Machine-learning estimates, not calculations

Formula; Theory; Remark; Work of separation W_sep [J m-2]
I4/mcm V5Si3(110) on I41/a ZrGeO4(001); ML-estimated r2SCAN+rVV10; this method failed a lab check: work of separation; 2.31
Pm-3m TmTl(100)/P4/mmm SrNb4O6(001); ML-estimated r2SCAN+rVV10; -; 2.26
P2_13 CoSi(110)/P6_3/mmc Pm(0001); ML-estimated r2SCAN+rVV10; -; 3.21
P4_2/m PdS(110)/F-43m ZnS(110); ML-estimated r2SCAN+rVV10; -; 0.37
I-42d CuGaS2(110)/Fm-3m Rb2TeCl6(110); ML-estimated r2SCAN+rVV10; -; 0.35
Pm-3m SrMg(110) on Fm-3m Pt(111); ML-estimated r2SCAN+rVV10; -; 3.52
R-3m NaRhO2(10-14)/R-3 Ba2BiSbO6(01-12); ML-estimated r2SCAN+rVV10; -; 0.81
Fd-3m LaPt2(110)/Pnnm RuAs2(010); ML-estimated r2SCAN+rVV10; this method failed a lab check: work of separation; 2.3
I4/mmm Pa(110) on P63/mcm Y5Ge3(0001); ML-estimated r2SCAN+rVV10; -; 2.5
Pm-3n Nb3Au(100)/Pm-3n Nb3Te(100); ML-estimated r2SCAN+rVV10; -; 4.69
Sc(0001) on Sr-ended SrZrO3(010) (orthorhombic perovskite structure); ML-estimated r2SCAN+rVV10; this method failed a lab check: a work of adhesion's change between two substrates; 1.39
F-43m ZnS(100) on I-42d CuBSe2(101); ML-estimated r2SCAN+rVV10; -; 1.08
Pm-3m ScAl3(110) on Fd-3m C(110); ML-estimated r2SCAN+rVV10; this method failed a lab check: work of separation; 3.66
P63/mmc Tb(10-11) on Pm-3m RuAl(111); ML-estimated r2SCAN+rVV10; -; 4.41
Fm-3m Li2Te(111)/F-43m GaP(110); ML-estimated r2SCAN+rVV10; -; 0.43
I-42d AgGaTe2(101) on I4/mmm Ca4Sb2O(001); ML-estimated r2SCAN+rVV10; -; 0.52
C2/m Gd3BiO3(100) on F-43m ZnSe(110); ML-estimated r2SCAN+rVV10; -; 0.99
P4/mmm NbRu(111) on Pm-3m SrTl(110); ML-estimated r2SCAN+rVV10; -; 2.56
Pa-3 PdSb2(110)/F-43m DyNiSb(110); ML-estimated r2SCAN+rVV10; this method failed a lab check: work of separation; 1.95
Ni(111)/InTaO4(010) (wolframite type) interface; ML-estimated r2SCAN+rVV10; this method failed a lab check: a work of adhesion's change between two substrates; 1.75
P6_3/mmc Zr(0001)/Pnma GdScO3(001); ML-estimated r2SCAN+rVV10; this method failed a lab check: work of separation; 2.49
P-3m1 Ag2F(01-11)/F-43m ScAuSn(110); ML-estimated r2SCAN+rVV10; this method failed a lab check: work of separation; 2.56
P4_2/mnm MoO2(100)/P6_3/mmc Ti3Al(10-10); ML-estimated r2SCAN+rVV10; -; 4.42
Fm-3m TbAs(100)/Fd-3m Ge(111); ML-estimated r2SCAN+rVV10; this method failed a lab check: work of separation; 1.1
Cmcm ZrSi2(001)/I4/mmm Mn2Au(001); ML-estimated r2SCAN+rVV10; -; 2.8
P6_3/mmc Ho(0001)/Fd-3m LaMg2(100); ML-estimated r2SCAN+rVV10; -; 2.08
Fm-3m ThGe(100) on F-43m GaSb(100); ML-estimated r2SCAN+rVV10; this method failed a lab check: work of separation; 1.49
C2/m Sr2Ru3O10(100)/P6_3/mmc Os(10-10); ML-estimated r2SCAN+rVV10; -; 2.12
Pm-3m AuZn(111)/P-6m2 ZrTe(11-20); ML-estimated r2SCAN+rVV10; -; 1.76
Fd-3m Ge(100)/Pm-3m SrZrO3(100); ML-estimated r2SCAN+rVV10; -; 1.79
P6_3/mmc Be(0001)/Pnma GeSe(100); ML-estimated r2SCAN+rVV10; this method failed a lab check: work of separation; 0.57
Fm-3m VH2(111) on P-3m1 PtTe2(0001); ML-estimated r2SCAN+rVV10; -; 0.88